Surrogate-model predictions

compound  method  remark  work of separation [J/m²]
Sn(100) on Ti-ended Ti2SnC(0001) (211 MAX structure)  ML-r²SCAN+rVV10  this method has passed no lab check, and failed one on pairs that react  3.44
I-43m Pd16S7(110) on P4/mbm Nb3B2(110)  ML-r²SCAN+rVV10  -  4.25
Im-3 IrAs3(100) covered by F-43m ZnTe(100)  ML-r²SCAN+rVV10  -  0.77
P21/m ZrTe3(001) on P6/mmm YGa2(10-11)  ML-r²SCAN+rVV10  -  0.96
Fd-3m YNi2(100) covered by Fm-3m NbN(100)  ML-r²SCAN+rVV10  -  2.56
I4/mcm Ta2B(001) on Fm-3m Pt(100)  ML-r²SCAN+rVV10  -  6.66
Immm Li2PdO2(011) covered by P63/mmc Pt2B(10-10)  ML-r²SCAN+rVV10  this method failed a lab check: work of separation  1.03
I-42d MgGeP2(110) covered by I-4 Ni3P(101)  ML-r²SCAN+rVV10  this method failed a lab check: work of separation  2.18
La(001)/Nb-ended aluminium diboride-structured NbB2(0001) stack  ML-r²SCAN+rVV10  this method has passed no lab check, and failed one on pairs that react  2.93
I41/amd ThCl4(001) on P-3m1 BaMg2P2(10-11)  ML-r²SCAN+rVV10  -  0.56
Pm-3m TlBr(110) covered by Pbam Ru5Si3(110)  ML-r²SCAN+rVV10  this method failed a lab check: work of separation  1.28
I4/mcm Ta2Si(101) on Cmcm CaTi2O4(001)  ML-r²SCAN+rVV10  -  2.47
P2/c MgWO4(010) covered by I4/mmm HfH2(112)  ML-r²SCAN+rVV10  this method failed a lab check: work of separation  1.61
P63/mmc Re(0001) covered by Fm-3m Pb(110)  ML-r²SCAN+rVV10  -  2.13
I4/mmm Sr4As2O(001) covered by P-43m Cu3NbS4(100)  ML-r²SCAN+rVV10  -  1.07
P-6m2 WC(11-20) on Pm-3m Sr3BiN(110)  ML-r²SCAN+rVV10  this method failed a lab check: work of separation  1.64